Surrogate-model predictions

## Pnma TiSi(110) on P63/mmc TiSe(10-10)
surrogate r2SCAN+rVV10 results
interfacial work of separation: 1.7 J/m^2

## rhombohedral Y2C(0001)/hexagonal Cd(10-10)
surrogate r2SCAN+rVV10 results
interfacial work of separation: 2.1 J/m^2

## hexagonal Mo2GaC(0001)/hexagonal K3Bi(10-10)
surrogate r2SCAN+rVV10 results
remark: this method failed a lab check: work of separation
interfacial work of separation: 1.3 J/m^2

## cubic Co2MnAl(100)/cubic Cu(111)
surrogate r2SCAN+rVV10 results
interfacial work of separation: 3.4 J/m^2

## Fm-3m TbN(100) on Fd-3m Ge(111)
surrogate r2SCAN+rVV10 results
interfacial work of separation: 1.3 J/m^2

## tetragonal NbAs(101)/hexagonal Mg(0001)
surrogate r2SCAN+rVV10 results
interfacial work of separation: 2 J/m^2

## orthorhombic Li2PdO2(011)/triclinic Bi4O7(010)
surrogate r2SCAN+rVV10 results
interfacial work of separation: 1 J/m^2

## Pm-3m Ni3Ge(111) on Pm-3m YbPd(111)
surrogate r2SCAN+rVV10 results
interfacial work of separation: 3.1 J/m^2